Estimates for ideal, clean interfaces

compound  functional  remark  result
V3B4(001)/MoC(11-20)  ML-predicted r²SCAN+rVV10  -  work of interfacial separation 5.45 J/m²
P-3m1 PtTe2(0001) on Im-3m V(100)  ML-predicted r²SCAN+rVV10  -  work of interfacial separation 2.18 J/m²
Rh(111) in contact with B-terminated ZrB2(0001)  ML-predicted r²SCAN+rVV10  this method has passed no lab check, and failed one on pairs that react  work of separation (WoS) 5.38 J/m²
CsH(100)/ferroelectric orthorhombic HfO2(100)  ML-predicted r²SCAN+rVV10  -  work of interfacial separation 0.7 J/m²
Os(0001) on SrMoO4(001) (scheelite structure)  ML-predicted r²SCAN+rVV10  this method failed a lab check: a work of adhesion's change between two substrates  work of separation (WoS) 0.95 J/m²
Ca(100)/MgSe(100)  ML-predicted r²SCAN+rVV10  this method failed a lab check: work of separation  work of interfacial separation 0.96 J/m²
TbMg(100)/CsAu(100)  ML-predicted r²SCAN+rVV10  this method failed a lab check: work of separation  work of interfacial separation 1.31 J/m²
Pm-3n Mo3Ge(100) on Pm-3m HoHg(100)  ML-predicted r²SCAN+rVV10  -  work of interfacial separation 3.36 J/m²
tetragonal PbTiO3(100)/BaZnOS(010)  ML-predicted r²SCAN+rVV10  -  work of interfacial separation 0.66 J/m²
TiRu(100)/IrGe(001)  ML-predicted r²SCAN+rVV10  -  work of interfacial separation 4.45 J/m²
Fdd2 PdF4(110) on P42/m La2Pd2O5(100)  ML-predicted r²SCAN+rVV10  -  work of interfacial separation 2.88 J/m²
F-43m BP(110) on R-3m Bi2Te3(0001)  ML-predicted r²SCAN+rVV10  -  work of interfacial separation 0.32 J/m²
tetragonal YSi2(001)/Sn(100)  ML-predicted r²SCAN+rVV10  -  work of interfacial separation 1.13 J/m²
monoclinic MoO2(010)/SrHg(111)  ML-predicted r²SCAN+rVV10  -  work of interfacial separation 1.95 J/m²
Ag(111)/MgAl2O4(111)  ML-predicted r²SCAN+rVV10  this method failed a lab check: work of separation  work of interfacial separation 1.68 J/m²
Fd-3m HfW2(100) on Pm-3m YPd3(100)  ML-predicted r²SCAN+rVV10  -  work of interfacial separation 4.7 J/m²